A fitted model's guesses for possibly hypothetical materials:

RuIr/HfO2
functional: ML-r2SCAN meta-GGA
remark: a learned potential made the glass
unrelaxed work of separation: 2.10 J/m²

Sc3InSe6 (space group C2/c, monoclinic), at T = 300 K
functional: ML-r2SCAN+rVV10
isotopically pure lattice thermal conductivity: 1.64 W/(m K)

interface of BaTiO3 with Ba0.5Ca0.5Zr0.25Hf0.75O3, pseudomorphic on SrZr0.75Sn0.25O3(001)
functional: an ML model of a dielectric-dependent hybrid + SOC
remark: this method failed a lab check
hole barrier from the first layer into the second: 0.88 eV

K3Sc2(PO4)3 (space group C2/c, monoclinic)
functional: ML-r2SCAN meta-GGA
bulk modulus: 83 GPa

Cs2K2Hf3S14 (space group P-1)
functional: ML-HSE06 hybrid DFT
estimated band gap: 2.84 eV

AlGaN2(0001) contacted by YRh5
functional: ML-r2SCAN with HSE06 band edges
remark: this method failed a lab check
electron barrier: 1.97 eV

Fm-3m YB12(100) on Pnma Sb2S3(100)
functional: ML-r2SCAN+rVV10 with HSE06 band edges
remark: this method failed a lab check
electron barrier: 0.74 eV

amorphous Sb79Ba21 oxide
functional: ML-r2SCAN+rVV10
remark: a learned potential made the glass
density: 5.58 g/cm³

Cu3MoO6 (space group R3)
functional: ML-r2SCAN+rVV10
energy of formation: -1.22 eV/atom

Ga3Ti8N6 (space group P-6m2, hexagonal), (21-30) slab
functional: ML-r2SCAN meta-GGA
work function: 3.34 eV

Be5FeP2HO11 (space group C2/c)
functional: ML-HSE06, on the structure from r2SCAN+U
electronic permittivity in HSE06: 2.86

MgCdSn2As4 (space group I-4, tetragonal), Cu_Mg defect
functional: ML-DD-RSH-CAM
remark: further charges may be stable
transition level above valence band (0/-1): 0.30 eV